ML-r2SCAN+rVV10 gives Mg₂ErSeS₂ in P3̄m1 a ΔH_f of -1.75 eV atom⁻¹.
ML-DFT-r2SCAN predicts that a neutral Te vacancy in ZrErTe₂ in R3̄m (Te-rich growth conditions) has an E_f of 3.33 eV.
ML-r2SCAN+rVV10 predicts that MgZnAs2 in P212121 has an effective mass of electrons of 0.30 m_e.
ML-r2SCAN+rVV10 predicts that Pm-3m MgAg(100) on Fd-3m MgIn2S4(100) (remark: this method failed a lab check) has a work of separation per unit area of 1.59 J/m2.
ML-r2SCAN with HSE06 band edges gives a Cl dopant on an O site in Ruddlesden–Popper Zr₂Ba₃O₇ (optimal growth conditions for forming the defect) (remark: further charges may be stable) a formation energy with the Fermi level at midgap of -0.10 eV.
ML-DFT-r2SCAN predicts that Ir₅RuNb₆ in C2/m has an estimated band gap of 0.00 eV.
ML-DFT-r2SCAN gives a neutral vanadium vacancy in Ir₂V₂Pr in I4/mmm (V-rich growth conditions) an E_f of 2.14 eV.
ML-r2SCAN+rVV10 with HSE06 band edges predicts that 1L WS₂ on an Ir(110) electrode (remark: this method failed a lab check) has a Φ_Bn of 0.94 eV.
ML-r2SCAN+rVV10 predicts that NbP(001) [I4₁md] on top of LaVO₄(110) [C2/c] (remark: this method failed a lab check) has a work of separation per unit area of 1.69 J/m2.
ML-DFT-r2SCAN gives Tm2Cr4Ir9Pt9 in P21 a plasma frequency of 2.47 eV.
ML-DFT-r2SCAN gives the (110) surface of LiInPd4Ga2 in Pm an E_vac − E_F of 4.21 eV.
ML-r2SCAN+rVV10 gives PbWTe3 in Pnma a ΔH_f of -0.11 eV atom⁻¹.
ML-r2SCAN with HSE06's shift gives amorphous Si60B25Ge15 oxide (remark: a learned potential made the glass; this method failed a lab check) an estimated optical band gap (Tauc) of 6.52 eV.
ML-DFT-r2SCAN predicts that a dilute solid solution of palladium in iridium in Fm3̄m has an enthalpy of solution from the pure element of 0.63 eV.
ML-DFT-r2SCAN predicts that Ir₂Mn₃W₃ in Pmmm has a plasma frequency of 3.71 eV.
ML-r2SCAN with hybrid band edges predicts that amorphous La₀.₆Tb₀.₄O₁.₅/1L WS₂ (remark: a learned potential made the glass; this method failed a lab check; 4f levels left out) has a conduction band offset (CBO, the insulator relative to the semiconductor) of 3.32 eV.
ML-r2SCAN with HSE06 band edges predicts that a Ti dopant on a Nb site in NbAlCa₄O₈ in P2₁/c (remark: further charges may be stable) has an acceptor level (0/-1) above E_v of 1.17 eV.
ML-DFT-r2SCAN gives amorphous (HfO₂)₀.₄₇₄(La₂O₃)₀.₁₆₇(SrO)₀.₂₄₄(Ta₂O₅)₀.₁₁₅ (remark: a learned potential made the glass) a zero-frequency dielectric constant of 18.9.
ML-DFT-r2SCAN gives a neutral Ga vacancy in UTaGa4 in Pbam (Ga-rich) an E_f of 1.67 eV.
ML-r2SCAN+rVV10 gives La₆As₂SbS₃ in C2/m a plasma frequency of 3.36 eV.
ML-r2SCAN+rVV10 gives the (010) facet of Zr₂MgK₂Se₆ in C2/m (from the bulk band edges) an E_vac − E_VBM of 5.17 eV.
ML-DFT-r2SCAN predicts that Pd₃CuZr₂Si₄ in P4̄m2 has a shear elastic modulus of 57 GPa.
ML-DFT-r2SCAN gives thallium dihydrogen phosphate in P2₁/c a high-frequency dielectric constant of 2.95.
an ML model of the study of adsorption in HSE06 (starting from r2SCAN's structures) gives the (0001) facet of W₃CoYO₁₂ in R3̄ an adsorption energy E_ads of OH calculated with the HSE06 hybrid functional of 1.97 eV.